Machine-learning estimates, not calculations

With ML-HSE06, we obtain for a complex of a Hf_Cd substitution and Hf on the Cd site in zinc-blende CdTe [F-43m] a complex binding energy, Hf_Cd(0) + Hf_Cd(+2) → Hf_Cd–Hf_Cd(+2) of 0.27 eV.

Calculations on S(i) [+2] in AlN (wurtzite) with estimated r2SCAN yield an energy barrier for diffusion (excluding formation) of 1.54 eV.

With estimated HSE06, we obtain for Hf on Ga's site next to a vacancy of Ga in wurtzite GaN (remark: shallow levels aren't counted) a +1/0 thermodynamic level (from VBM) of 0.79 eV.

Calculations on the Ca-on-Hf substitution paired with Zr on the Hf sublattice at nearest-neighbour distance in HfO2 [Pca21] with estimated HSE06 yield a binding energy with the Fermi level at the conduction band's bottom of -0.38 eV.

With ML-predicted HSE06, we obtain for In substituting for Hf in the first coordination shell of Sr occupying one Si site in HfSiO4 [I41/amd] (remark: shallow levels aren't counted) a thermodynamic +2/+1 level above the valence band of 0.38 eV.

Calculations on Be on B's site next to interstitial O in h-BN [P63/mmc] with surrogate HSE06 yield a binding energy of the pair in charge state +1 of 2.07 eV.

Calculations on a complex of substitutional sodium on the gallium sublattice and an extra, interstitial lithium atom in β-Ga2O3 [C2/m] with ML-HSE06 yield a fixed-charge binding energy (q = 0) of 0.89 eV.

With ML-estimated HSE06, we obtain for the Ag-on-Zr substitution with a single O vacancy as its nearest neighbour in monoclinic ZrO2 [P21/c] (remark: shallow levels aren't counted) a 0/-1 thermodynamic level (from VBM) of 1.54 eV.

Calculations on Li on the B site paired with a B vacancy in charge state -1 in zinc-blende BAs with ML-predicted r2SCAN yield a long-range migration barrier of 3.29 eV.

With ML-estimated HSE06, we obtain for Ti on Si's site next to a vacancy of O in zircon, ZrSiO4 (remark: shallow levels aren't counted) a +2/0 level, VBM-referenced of 3.39 eV.

Calculations on Ge on C's site next to interstitial Ni in C [Fd-3m] with ML-predicted HSE06 yield a binding energy (positive if they attract) (Fermi level at the conduction band's bottom) of 0.63 eV.

With estimated hybrid DFT (HSE06), we obtain for a pair made of Mg replacing C and an interstitial vanadium atom in 4H-SiC a binding energy (positive if they attract) (Mg_C(-1) + vanadium_i(+1) → Mg_C–vanadium_i(0)) of 2.8 eV.

With surrogate r2SCAN, we obtain for the +2 state of Mn_int in YOF [R-3m] (rhombohedral) an energy barrier for diffusion (excluding formation) of 1.93 eV.

With surrogate HSE06, we obtain for the Ag_Si-P_Si complex in β-Si3N4 a binding energy with pair and constituents neutral of 4.87 eV.

Calculations on Ga substituting for Ce beside Ga at a Ce site in ceria (CeO2) with ML-predicted HSE06 yield a pair binding energy (Ga_Ce(0) + Ga_Ce(0) → Ga_Ce–Ga_Ce(0)) of 0.91 eV.

With surrogate HSE06, we obtain for the first-neighbour pair formed by substitutional N on the O site and Sc at a site normally held by In in bixbyite In2O3 (remark: shallow levels aren't counted) a transition level above valence band (0/-1) of 2.08 eV.

With ML-r2SCAN, we obtain for vacancy-assisted Be on Rh sites (with V_Rh) in Rh (fcc) an activation energy for migration of 1.25 eV.

Calculations on the Cl-on-S substitution next to one Cu atom in an interstitial position in 2H-WS2 with ML-predicted HSE06 yield a complex binding energy with E_F at mid-gap of -0.26 eV.

Calculations on the Na_In substitutional defect and one Al atom in place of a host In atom on neighbouring sites in CuAu-I ordered InGaAs2 [P-4m2] (an ordered alloy) with ML-HSE06 (remark: shallow levels aren't counted) yield a (0/-1) level measured from the valence band maximum of 0.03 eV.

With surrogate HSE06, we obtain for one Se atom in place of a host O atom adjacent to one Fe atom in an interstitial position in alpha-quartz SiO2 a binding energy (positive if they attract) (between neutral defects) of 0.4 eV.

With ML-estimated HSE06, we obtain for the nearest-neighbour pair of interstitial C and substitutional Na on the Al site in alpha-Al2O3 [R-3c] a binding energy associated with Na_Al(-2) + C_i(-2) → Na_Al–C_i(-4) of -0.97 eV.

With surrogate HSE06, we obtain for an extra, interstitial N atom beside substitutional N on the O sublattice in tetragonal SrTiO3 (remark: shallow levels aren't counted) a position of the 0/-1 level above the VBM of 2.26 eV.

Calculations on Ge on Si's site next to Pd on Si's site in diamond cubic Si [Fd-3m] with ML-HSE06 (remark: shallow levels aren't counted) yield a +2/+1 ionization level above the VBM of 0.02 eV.

Calculations on F on O's site next to Re on Cu's site in Cu2O [Pn-3m] with ML-HSE06 (remark: shallow levels aren't counted) yield a transition level above valence band (+1/0) of 1.34 eV.

With surrogate HSE06, we obtain for interstitial As, q = +3 in zinc-blende ZnTe a migration barrier of 1.06 eV.

With ML-predicted HSE06, we obtain for one Cr atom in an interstitial position paired with interstitial Li at nearest-neighbour distance in cubic CaF2 a binding energy (Fermi level at the conduction band's bottom) of 0.19 eV.

Calculations on interstitial Ru diffusion in ZnS [F-43m] (zinc-blende, charge +1) with ML-r2SCAN yield a migration enthalpy of 0.81 eV.

Calculations on Sb migration by the interstitial mechanism in LiTaO3 [R3c] (rhombohedral, charge -1) with estimated r2SCAN yield a hopping barrier for long-range diffusion of 0.75 eV.

Calculations on a V_O vacancy next to a Cl_i interstitial in B4 ZnO with ML-estimated HSE06 yield a complex binding energy with E_F at the valence band's top of -0.63 eV.

With ML-predicted HSE06, we obtain for the nearest-neighbour pair of a single N interstitial and a single Hf atom replacing La in hexagonal La2O3 a Fermi-level-dependent binding energy at the conduction band's bottom of 0.62 eV.

With estimated r2SCAN, we obtain for Na_Ti + V_Ti complex in Ti (hcp) a diffusion barrier of 0.94 eV.

Calculations on a complex of Li substituting for Mo and Se replacing a S atom in 2H-MoS2 [P63/mmc] with ML-predicted HSE06 yield a complex binding energy for total charge -2 of 0.2 eV.